* Ni<sub>3</sub>Ca<sub>2</sub>F<sub>10</sub> in Ibam: ML-HSE sub-bandgap reflectance 0.0406
* CaY2O4 in Cmcm: ML-HSE sub-bandgap reflectance 0.098
* tetragonal ordered Ba0.5Ca0.5MoO4 in No. 119: ML-HSE sub-bandgap reflectance 0.071
* NaPbAgF6 in P21/c: ML-HSE sub-bandgap reflectance 0.0520
* Ca5MgTe6 in C2/m: ML-HSE sub-bandgap reflectance 0.178
* HgMgO<sub>2</sub> in P3m1: ML-r²SCAN sub-bandgap reflectance 0.145
* Pu<sub>2</sub>Li<sub>4</sub>Rb<sub>4</sub>GeSe<sub>11</sub> in P-1: ML-HSE sub-bandgap reflectance 0.156
* Bi<sub>2</sub>TbO<sub>4</sub>F in P4/mmm: ML-r²SCAN sub-bandgap reflectance 0.143
* Pt<sub>2</sub>FeBaF<sub>8</sub> in P-1: ML-HSE sub-bandgap reflectance 0.074
* Ra<sub>2</sub>P<sub>6</sub>O<sub>11</sub> in P1: ML-r²SCAN sub-bandgap reflectance 0.071
* CoCaLiH<sub>6</sub> in F-43m: ML-HSE sub-bandgap reflectance 0.096
* PrLaS<sub>2</sub>O<sub>9</sub> in P-1: ML-r2SCAN+U and HSE06 sub-bandgap reflectance 0.070
* LaCoSO6 in P312: ML-HSE sub-bandgap reflectance 0.110
* MgBr<sub>2</sub> in R-3m: ML-r2SCAN+U+rVV10 and HSE06 sub-bandgap reflectance 0.080
* MgAu2O4 in I41/a: ML-r²SCAN sub-bandgap reflectance 0.199
* CoFe<sub>3</sub>Li<sub>12</sub>N<sub>8</sub> in P-1: ML-HSE sub-bandgap reflectance 0.167
* CdCuAsS<sub>3</sub> in Cm: ML-r²SCAN sub-bandgap reflectance 0.237
* AuLa<sub>4</sub>NaO<sub>8</sub> in Cmmm: ML-HSE sub-bandgap reflectance 0.113
* Al<sub>2</sub>CaC<sub>2</sub>O<sub>8</sub> in P-3: ML-r²SCAN sub-bandgap reflectance 0.0467
* CaCuTe<sub>2</sub>O<sub>6</sub> in C2/c: ML-r2SCAN and r2SCAN+rVV10 sub-bandgap reflectance 0.112
* SrSc4Ga4TiO15 in Cmmm: ML-HSE sub-bandgap reflectance 0.104
* RuNa<sub>4</sub>N<sub>3</sub> in Cc: ML-r²SCAN sub-bandgap reflectance 0.150
* Cu2CdSiS4 in I-42m: ML-r²SCAN sub-bandgap reflectance 0.199
* PdH<sub>2</sub>Te<sub>4</sub>O<sub>14</sub> in P2<sub>1</sub>/c: ML-HSE sub-bandgap reflectance 0.115